Learned estimates of DFT results for materials that may not exist

At the ML-r²SCAN level, crystalline RuTc/ZrO$_{2}$, with 7 O/nm² at the interface (remark: a learned potential made the glass) shows an unrelaxed work of separation of 2.04 J/m². According to ML-r²SCAN, a (10$\bar{1}$)-oriented monoclinic Ba$_{2}$MgWO$_{6}$ surface [P2$_{1}$/c] has a valence band maximum below the vacuum level of 5.51 eV. According to ML-r²SCAN with hybrid band edges, the Ge/BaO interface (remark: a learned potential made the glass; this method failed a lab check) has a conduction band discontinuity (BaO minus Ge) of 1.59 eV. At the ML-r²SCAN+rVV10 level, Cu$_{3}$Au (111) on a CaF$_{2}$ (111) (fluorite type) substrate (remark: this method failed a lab check) shows a work of separation (WoS) of 0.43 J/m². At the ML-r²SCAN level, Ca$_{3}$W/HfSiO$_{4}$, with 7 O/nm² at the interface (remark: a learned potential made the glass) shows an unrelaxed work of separation of 2.36 J/m². According to ML-r²SCAN+rVV10, LiMg23ON7F24 [P4mm] has a B$_{0}$ of 125 GPa. At the ML-r²SCAN level, trigonal KIrO$_{2}$ [P$\bar{3}$m1] shows a modulus of elasticity in shear of 63 GPa. According to ML-r²SCAN, a (314)-oriented tetragonal MnAu$_{4}$Zn$_{2}$ surface [I4/mmm] has a workfunction of 4.57 eV. According to ML-r²SCAN, glassy silicon aluminum hafnium oxynitride (Al/(Si+Al+Hf) = 0.32, Hf/(Si+Al+Hf) = 0.22, N/(N+O) = 0.59) (remark: a learned potential made the glass) has an ε(0) of 11.4. At the ML-r²SCAN level, the (031) surface of Ca3Ag2Ir9 [Pmmn] shows a surface formation energy of 1.63 J/m². At the ML-r²SCAN+U level, monoclinic TbTiO$_{3}$Cl [C2/m] (at 300 K) shows a κ$_{L}$ (isotopically pure) of 3.4 W/(m K). According to an ML model of the study of adsorption in HSE06 (starting from r²SCAN+rVV10's structures), a (311)-oriented cubic Ni$_{2}$InO$_{4}$ surface [Fd$\bar{3}$m] has a CO adsorption energy (HSE06) of -1.14 eV. At the ML-r²SCAN+rVV10 with HSE06 band edges level, monolayer HfSe2 on NbSe2 (remark: this method failed a lab check) shows an electron barrier height of 0.88 eV. According to ML-r²SCAN+rVV10, glassy As$_{0.57}$Sb$_{0.16}$Se$_{0.11}$S$_{0.16}$ (remark: a learned potential made the glass) has a volumetric mass density of 4.66 g/cm3. According to ML-r²SCAN+rVV10, C6H12FeS8O8 [P-1] has a modulus of elasticity in shear of 8.8 GPa. At the ML-r²SCAN level, monoclinic CsNa$_{4}$Br$_{5}$ [C2/m] shows a r2SCAN electronic dielectric constant of 2.67. At the ML-r²SCAN level, crystalline Cd/Al$_{2}$O$_{3}$, with 2 O/nm² at the interface (remark: a learned potential made the glass; this method failed a lab check) shows a WF_eff of 4.91 eV. According to ML-r²SCAN+U, orthorhombic CaMnSnO$_{4}$ [Imma] (at 300 K) has a κ$_{L}$ (isotopically pure) of 6.9 W/(m K). At the ML-r²SCAN level, SiO$_{2}$/HfO$_{2}$ (amorphous, oxide dipole layer with Co/Ag = 75/25) (remark: a learned potential made the glass; this method failed a lab check; the HfO2 is largely crystalline) shows a V$_{th}$ shift of -0.521 V. At the ML-HSE06 level, triclinic Rb$_{2}$TlPuO$_{6}$ [P1] shows an estimated electronic band gap of 2.57 eV. According to ML-HSE06 on a learned potential's paths, Ra$_{\mathrm{i}}$ diffusion in triclinic K$_{2}$Ra$_{6}$Sn$_{8}$S$_{6}$O$_{3}$F$_{12}$ [P$\bar{1}$] (ion charge: 2, path: the easiest) has a barrier height for migration of 0.84 eV. According to ML-r²SCAN+rVV10, monoclinic AuGe$_{6}$Se$_{3}$S$_{2}$ [C2/m] has an E$_{f}$ of -0.14 eV/atom. According to ML-r²SCAN+rVV10 with HSE06 band edges, CuAu (101) on a Ca-ended CaTiO$_{3}$ (010) (orthorhombic perovskite type) substrate has an electron barrier height of 1.47 eV. At the ML-r²SCAN level, a (113)-oriented tetragonal SrPd$_{2}$P$_{2}$ surface [P4/mmm] shows a workfunction of 3.54 eV. At the ML-r²SCAN+rVV10 level, the (11-1) surface of P2Sb2TeSe5 [P21/m] shows a valence band maximum below the vacuum level of 5.20 eV. According to ML-r²SCAN+rVV10 with HSE06 band edges, P21/m HfSe3(001) on Fm-3m K2Se(110) has a band offset VBM(HfSe$_{3}$) − VBM(K$_{2}$Se) of -0.08 eV. According to ML-HSE06, monoclinic PaSe$_{2}$F [C2] has an estimated electronic band gap of 1.44 eV. According to ML-r²SCAN, rhombohedral Rb$_{3}$AgPb$_{3}$O$_{8}$ [R$\bar{3}$m] has a hole effective mass of 3.5 m0. At the ML-HSE06 level, monoclinic Fe$_{2}$TeSe$_{3}$ [Pm] shows an estimated electronic band gap of 0.00 eV. At the ML-r²SCAN+rVV10 with HSE06 band edges level, a Se$_{\mathrm{Zn}}$ center in trigonal Mg$_{2}$ZnSe$_{2}$S [P$\bar{3}$m1] (remark: further charges may be stable) shows a (1+/0) thermodynamic transition level above the valence band edge of 0.68 eV. At the ML-r²SCAN with hybrid band edges level, the InP/Nb$_{0.9}$Al$_{0.1}$O$_{2.4}$ interface (remark: a learned potential made the glass; this method failed a lab check) shows a conduction band discontinuity (Nb$_{0.9}$Al$_{0.1}$O$_{2.4}$ minus InP) of 1.31 eV. At the ML-r²SCAN with HSE06 band edges level, Zn on Y's site in YSeF [P21/m] (remark: further charges may be stable) shows a (1+/0) thermodynamic transition level above the valence band edge of 0.41 eV.